{"compound": "amorphous Se93Mg7 oxynitride with 55% N", "method": "ML-r²SCAN with HSE06's shift", "remark": "a learned potential made the glass; this method failed a lab check", "estimated Tauc gap [eV]": 3.0}
{"compound": "amorphous Zr–Hf–Ti–O (17.3 at.% Zr, 11.7 at.% Hf, 4.3 at.% Ti and 66.7 at.% O)", "method": "ML-r²SCAN with HSE06's shift", "remark": "a learned potential made the glass; this method failed a lab check", "estimated Tauc gap [eV]": 4.5}
{"compound": "amorphous Nb–Ga–O (25.1 at.% Nb, 4.8 at.% Ga and 70.1 at.% O)", "method": "ML-r²SCAN with HSE06's shift", "remark": "a learned potential made the glass; this method failed a lab check", "estimated Tauc gap [eV]": 4.2}
{"compound": "amorphous As95La5 oxynitride with 33% N", "method": "ML-r²SCAN with HSE06's shift", "remark": "a learned potential made the glass; this method failed a lab check", "estimated Tauc gap [eV]": 3.4}
{"compound": "amorphous Ta–Zr–Bi–O (15 at.% Ta, 13.5 at.% Zr, 2.8 at.% Bi and 68.7 at.% O)", "method": "ML-r²SCAN with HSE06's shift", "remark": "a learned potential made the glass; this method failed a lab check", "estimated Tauc gap [eV]": 4.6}
{"compound": "amorphous Zr–La–Ta–O (15.2 at.% Zr, 13.5 at.% La, 5.9 at.% Ta and 65.4 at.% O)", "method": "ML-r²SCAN with HSE06's shift", "remark": "a learned potential made the glass; this method failed a lab check", "estimated Tauc gap [eV]": 5.1}
{"compound": "amorphous PTeSeS (atomic ratio P:Te:Se:S = 24:7:53:16)", "method": "ML-r²SCAN with HSE06's shift", "remark": "a learned potential made the glass; this method failed a lab check", "estimated Tauc gap [eV]": 1.5}
{"compound": "amorphous Ta96Si4 oxide", "method": "ML-r²SCAN with HSE06's shift", "remark": "a learned potential made the glass; this method failed a lab check", "estimated Tauc gap [eV]": 4.7}
{"compound": "amorphous Zr–La–Ti–O (18.7 at.% Zr, 11.6 at.% La, 4.9 at.% Ti and 64.7 at.% O)", "method": "ML-r²SCAN with HSE06's shift", "remark": "a learned potential made the glass; this method failed a lab check", "estimated Tauc gap [eV]": 4.7}
{"compound": "amorphous GaInTe (atomic ratio Ga:In:Te = 20:16:64)", "method": "ML-r²SCAN with HSE06's shift", "remark": "a learned potential made the glass; this method failed a lab check", "estimated Tauc gap [eV]": 0.9}
{"compound": "amorphous Al–Y–Lu–O (30.8 at.% Al, 6.8 at.% Y, 2.4 at.% Lu and 60 at.% O)", "method": "ML-r²SCAN with HSE06's shift", "remark": "a learned potential made the glass; this method failed a lab check", "estimated Tauc gap [eV]": 5.8}
{"compound": "amorphous Al61Ba25Si8Zr6 oxide", "method": "ML-r²SCAN with HSE06's shift", "remark": "a learned potential made the glass; this method failed a lab check", "estimated Tauc gap [eV]": 5.7}
{"compound": "amorphous Ta–Ge–Ti–O (14.8 at.% Ta, 11.7 at.% Ge, 4.3 at.% Ti and 69.1 at.% O)", "method": "ML-r²SCAN with HSE06's shift", "remark": "a learned potential made the glass; this method failed a lab check", "estimated Tauc gap [eV]": 4.7}
{"compound": "amorphous Si–Al–W–O (22 at.% Si, 10.3 at.% Al, 2.1 at.% W and 65.6 at.% O)", "method": "ML-r²SCAN with HSE06's shift", "remark": "a learned potential made the glass; this method failed a lab check", "estimated Tauc gap [eV]": 5.3}
{"compound": "amorphous GeSbTe (atomic ratio Ge:Sb:Te = 27:8:65)", "method": "ML-r²SCAN with HSE06's shift", "remark": "a learned potential made the glass; this method failed a lab check", "estimated Tauc gap [eV]": 0.5}
{"compound": "amorphous AsTeSe (atomic ratio As:Te:Se = 17:47:36)", "method": "ML-r²SCAN with HSE06's shift", "remark": "a learned potential made the glass; this method failed a lab check", "estimated Tauc gap [eV]": 0.8}
{"compound": "amorphous Hf–Ba–Zr–O (19.5 at.% Hf, 14.9 at.% Ba, 3.8 at.% Zr and 61.7 at.% O)", "method": "ML-r²SCAN with HSE06's shift", "remark": "a learned potential made the glass; this method failed a lab check", "estimated Tauc gap [eV]": 5.3}
{"compound": "amorphous Al–Y–Si–O (20.8 at.% Al, 10.8 at.% Y, 6.9 at.% Si and 61.4 at.% O)", "method": "ML-r²SCAN with HSE06's shift", "remark": "a learned potential made the glass; this method failed a lab check", "estimated Tauc gap [eV]": 6.0}
{"compound": "amorphous Hf–Y–O–N (22.7 at.% Hf, 18.6 at.% Y, 29.3 at.% O and 29.3 at.% N)", "method": "ML-r²SCAN with HSE06's shift", "remark": "a learned potential made the glass; this method failed a lab check", "estimated Tauc gap [eV]": 3.2}
{"compound": "amorphous Hf33Zr27Y23Ti17 oxide", "method": "ML-r²SCAN with HSE06's shift", "remark": "a learned potential made the glass; this method failed a lab check", "estimated Tauc gap [eV]": 4.5}
{"compound": "amorphous La–Al–O–N (22.7 at.% La, 18.6 at.% Al, 52.3 at.% O and 6.5 at.% N)", "method": "ML-r²SCAN with HSE06's shift", "remark": "a learned potential made the glass; this method failed a lab check", "estimated Tauc gap [eV]": 4.2}
{"compound": "amorphous GeSiS (atomic ratio Ge:Si:S = 20:3:77)", "method": "ML-r²SCAN with HSE06's shift", "remark": "a learned potential made the glass; this method failed a lab check", "estimated Tauc gap [eV]": 2.4}
{"compound": "amorphous Si–Al–La–Zr–O (14 at.% Si, 13.6 at.% Al, 7.4 at.% La, 1.8 at.% Zr and 63.2 at.% O)", "method": "ML-r²SCAN with HSE06's shift", "remark": "a learned potential made the glass; this method failed a lab check", "estimated Tauc gap [eV]": 6.2}
{"compound": "amorphous Ta–Hf–La–Nb–O (13.6 at.% Ta, 7.6 at.% Hf, 6.6 at.% La, 3.8 at.% Nb and 68.5 at.% O)", "method": "ML-r²SCAN with HSE06's shift", "remark": "a learned potential made the glass; this method failed a lab check", "estimated Tauc gap [eV]": 4.7}